Q: What does ML-r²SCAN with HSE06's shift give for melt-quenched amorphous Hf₀.₅₃Al₀.₂₇Nb₀.₂O₁.₈₂₁N₀.₀₉₆ (remark: a learned potential made the glass; this method failed a lab check)?
A: The predicted optical band gap E_g from the Tauc plot is 4.05 eV.

Q: What does ML-r²SCAN with HSE06's shift give for melt-quenched amorphous 60SiO₂·30GeO₂·10MgO (remark: a learned potential made the glass; this method failed a lab check)?
A: The predicted optical band gap E_g from the Tauc plot is 5.45 eV.

Task: estimate the ML-r²SCAN with HSE06's shift result for amorphous Zn24As39Te37 (remark: a learned potential made the glass; this method failed a lab check).
Answer: predicted optical band gap E_g from the Tauc plot 0.89 eV

Q: What does ML-r²SCAN with HSE06's shift give for melt-quenched amorphous 50.3ZrO₂·15.6Nb₂O₅·29.9HfO₂·4.2Bi₂O₃ (remark: a learned potential made the glass; this method failed a lab check)?
A: The predicted optical band gap E_g from the Tauc plot is 4.28 eV.

Task: estimate the ML-r²SCAN with HSE06's shift result for amorphous Si24.8Ba15.8O47.5N11.9 (remark: a learned potential made the glass; this method failed a lab check).
Answer: predicted optical band gap E_g from the Tauc plot 4.92 eV

Task: estimate the ML-r²SCAN with HSE06's shift result for amorphous Sb18Se43Te36S3 (remark: a learned potential made the glass; this method failed a lab check).
Answer: predicted optical band gap E_g from the Tauc plot 0.78 eV

Q: What does ML-r²SCAN with HSE06's shift give for melt-quenched amorphous (B₂O₃)₀.₈₈(Lu₂O₃)₀.₁₂ (remark: a learned potential made the glass; this method failed a lab check)?
A: The predicted optical band gap E_g from the Tauc plot is 7.19 eV.

Task: estimate the ML-r²SCAN with HSE06's shift result for melt-quenched amorphous (Al₂O₃)₀.₇₇(HfO₂)₀.₂₃ (remark: a learned potential made the glass; this method failed a lab check).
Answer: predicted optical band gap E_g from the Tauc plot 5.94 eV

Task: estimate the ML-r²SCAN with HSE06's shift result for amorphous Hf82Si18 oxynitride with 29% N (remark: a learned potential made the glass; this method failed a lab check).
Answer: predicted optical band gap E_g from the Tauc plot 3.89 eV

Q: What does ML-r²SCAN with HSE06's shift give for melt-quenched amorphous 48.1Al₂O₃·51.9MgO (remark: a learned potential made the glass; this method failed a lab check)?
A: The predicted optical band gap E_g from the Tauc plot is 5.03 eV.

Q: What does ML-r²SCAN with HSE06's shift give for melt-quenched amorphous (Bi₂O₃)₀.₆₇(Ga₂O₃)₀.₃₃ (remark: a learned potential made the glass; this method failed a lab check)?
A: The predicted optical band gap E_g from the Tauc plot is 3.24 eV.

Task: estimate the ML-r²SCAN with HSE06's shift result for melt-quenched amorphous 44.4ZnO·16.3Ga₂O₃·14.4Nb₂O₅·24.8WO₃ (remark: a learned potential made the glass; this method failed a lab check).
Answer: predicted optical band gap E_g from the Tauc plot 4.15 eV